Machine-learning estimates, not calculations

tetragonal TaP(103)/cubic CoAl(100)
functional: ML-r2SCAN+rVV10
work of separation: 5 J/m²

body-centered cubic Ta(100)/tetragonal WO3(001)
functional: ML-r2SCAN+rVV10
remark: this method failed a lab check: work of separation
work of separation: 2.3 J/m²